{"formula": "monoclinic Nb₂Ni₇B₇Ru₂", "sg": "P2₁", "xc": "ML-r2SCAN", "elastic stiffness constant C33 [GPa]": 444}
{"formula": "orthorhombic CaTeInSn₂", "sg": "Imm2", "xc": "ML-r2SCAN", "elastic stiffness constant C33 [GPa]": 63}
{"formula": "hexagonal CaNbB₄", "sg": "P6/mmm", "xc": "ML-r2SCAN", "elastic stiffness constant C33 [GPa]": 358}
{"formula": "monoclinic Ta₃Al₄Zn₄PO₂₀", "sg": "P2₁", "xc": "ML-r2SCAN+U", "elastic stiffness constant C33 [GPa]": 279}
{"formula": "tetragonal VNi₂Cr₃", "sg": "P4/mmm", "xc": "ML-r2SCAN", "elastic stiffness constant C33 [GPa]": 250}
{"formula": "orthorhombic MgInCu", "sg": "Cmcm", "xc": "ML-r2SCAN", "elastic stiffness constant C33 [GPa]": 101}
{"formula": "trigonal La₁₂Y₁₅ZrZn₃Sn₂", "sg": "P3m1", "xc": "ML-r2SCAN", "elastic stiffness constant C33 [GPa]": 73}
{"formula": "rhombohedral CrAuAl₂", "sg": "R3m", "xc": "ML-r2SCAN", "elastic stiffness constant C33 [GPa]": 207}
{"formula": "trigonal Mg₃Hf₂", "sg": "P3₁", "xc": "ML-r2SCAN", "elastic stiffness constant C33 [GPa]": 119}
{"formula": "tetragonal Ca₁₀Sc₉Pa₆Si₂₀", "sg": "I4mm", "xc": "ML-r2SCAN", "elastic stiffness constant C33 [GPa]": 126}
{"formula": "orthorhombic SrSc₂O₅", "sg": "Pmmn", "xc": "ML-r2SCAN+U", "elastic stiffness constant C33 [GPa]": 182}
{"formula": "Ca2Nb2O7", "sg": "P-421m", "xc": "ML-r2SCAN", "elastic stiffness constant C33 [GPa]": 190}
{"formula": "orthorhombic YbRu₆Ge₆", "sg": "Amm2", "xc": "ML-r2SCAN", "elastic stiffness constant C33 [GPa]": 296}
{"formula": "monoclinic Mo₅TaC₆", "sg": "C2/m", "xc": "ML-r2SCAN", "elastic stiffness constant C33 [GPa]": 601}
{"formula": "monoclinic Se₆H₁₆HgCl₂O₁₁", "sg": "C2/c", "xc": "ML-r2SCAN+rVV10", "elastic stiffness constant C33 [GPa]": 31}
{"formula": "trigonal Na₄Mo₅O₁₂", "sg": "P3̄m1", "xc": "ML-r2SCAN", "elastic stiffness constant C33 [GPa]": 140}